Estimates for ideal, clean interfaces

According to ML-predicted r2SCAN+rVV10, a F-43m ScPdSb (110)/C2/m BaBiO3 (010) stack has a work of separation of 2.59 J m-2.
At the ML-predicted r2SCAN+rVV10 level, an I4/mcm Cr5B3 (001)/P6/mmm ZrB2 (11-20) stack shows a work of separation of 5.07 J m-2.
At the ML-predicted r2SCAN+rVV10 level, an I4/mmm In (110)/P63/mmc Ti (10-10) stack shows a work of separation of 2.76 J m-2.
According to ML-predicted r2SCAN+rVV10, Pnma GeSe(100) on P-3m1 ZrSe2(0001) has a work of separation of 0.34 J m-2.
According to ML-predicted r2SCAN+rVV10, a Pnnm PtGe2 (010)/R-3m B13C2 (0001) stack has a work of separation of 2.42 J m-2.
According to ML-predicted r2SCAN+rVV10, a P4/mmm NbIr (110)/C2/m CoGe (001) stack has a work of separation of 4.5 J m-2.
At the ML-predicted r2SCAN+rVV10 level, a P6/mmm ZrB2 (10-11)/P4/mmm NbIr (101) stack shows a work of separation of 4.42 J m-2.
According to ML-predicted r2SCAN+rVV10, P-6m2 LiPd(0001) on Pm-3m BaMoO3(100) has a work of separation of 1.87 J m-2.
At the ML-predicted r2SCAN+rVV10 level, an I41md TaAs (001)/P63/m Nb3S4 (11-20) stack shows a work of separation of 2.79 J m-2.
At the ML-predicted r2SCAN+rVV10 level, a P-6m2 MoC (11-20)/Fm-3m Pb (111) stack shows a work of separation of 2.03 J m-2.
At the ML-predicted r2SCAN+rVV10 level, a Pm-3m SmRh (111)/Pnnm PtGe2 (010) stack shows a work of separation of 2.94 J m-2.
According to ML-predicted r2SCAN+rVV10, Fd-3m YPt2(100) on P63mc Ru7B3(0001) has a work of separation of 3.72 J m-2.
At the ML-predicted r2SCAN+rVV10 level, a P21212 Pd7Se4 (100)/Fm-3m LaMg3 (100) stack shows a work of separation of 3.28 J m-2.
At the ML-predicted r2SCAN+rVV10 level, a P213 PtAl (110)/I222 Ag2BaSnS4 (001) stack (remark: this method failed a lab check: work of separation) shows a work of separation of 1.2 J m-2.
According to ML-predicted r2SCAN+rVV10, a P6/mmm TaB2 (0001)/Fd-3m Si (100) stack (remark: this method failed a lab check: work of separation) has a work of separation of 3.92 J m-2.
According to ML-predicted r2SCAN+rVV10, a P63/mmc AlTi4N3 (0001)/Pm-3n Nb3Pt (111) stack has a work of separation of 4.36 J m-2.